# Values estimated by a neural network for known or invented materials (not simulated directly)

Q: What does ML-r²SCAN give for monoclinic Nb2BiWO6 [P21]?
A: The heat of formation is -2.2 eV/atom.

Task: estimate the ML-r²SCAN result for hexagonal MgF2 [P63/mmc].
Answer: heat of formation -3.6 eV/atom

Q: What does ML-r²SCAN give for tetragonal TiMnAgSb2 [P4/nmm]?
A: The heat of formation is -0.2 eV/atom.

Q: What does ML-r²SCAN give for NiPdGa [Pnma]?
A: The heat of formation is -0.4 eV/atom.

Q: What does ML-r2SCAN+rVV10 give for tetragonal Y8Sn3Te4S [P4mm]?
A: The heat of formation is -1.5 eV/atom.

Task: estimate the ML-r2SCAN+rVV10 result for trigonal OsSiTe [P-3].
Answer: heat of formation -0.1 eV/atom

Task: estimate the ML-r²SCAN result for monoclinic YFe2GeN2 [P21/m].
Answer: heat of formation -0.6 eV/atom

Q: What does ML-r²SCAN give for tetragonal Li14MgGe4 [I-42d]?
A: The heat of formation is -0.4 eV/atom.